Within ML-r2SCAN, CoNiCu intermetallic (#129) is found to have a Drude plasma frequency of 6.53 eV.
Within ML-HSE06 + SOC, the In0.4375Al0.25Ga0.3125As0.625P0.375–InAlAs (In content 37.5%) heterointerface, strained to InAs0.4375P0.5625 (110) (remark: this method failed a lab check) is found to have a valence band offset E_v(In0.4375Al0.25Ga0.3125As0.625P0.375) − E_v(In0.375Al0.625As) of 0.07 eV.
Within ML-r2SCAN+rVV10, amorphous As0.04Se0.3S0.66 (remark: a learned potential made the glass) is found to have a density (d) of 2.77 g cm⁻³.
Within ML-r2SCAN+rVV10, amorphous Si0.63Mg0.23P0.08Ge0.06O1.81 (remark: a learned potential made the glass) is found to have an E_form of -2.83 eV/atom.